Machine-learning estimates, not calculations

ML-r2SCAN+rVV10 predicts that cubic MgAg(111) on MoSi2-type TaNi2(110) has an interface separation energy of 3 J m⁻².

ML-r2SCAN+rVV10 predicts that bct Pa(101) on hexagonal La10Si8O3(10-10) has an interface separation energy of 2.6 J m⁻².

ML-r2SCAN+rVV10 gives cubic SrTl(110) on rhombohedral La2GeI2(0001) (remark: this method failed a lab check: work of separation) an interface separation energy of 0.5 J m⁻².

ML-r2SCAN+rVV10 predicts that hexagonal WB2(0001) on cubic Ba3SnO(100) has an interface separation energy of 2.1 J m⁻².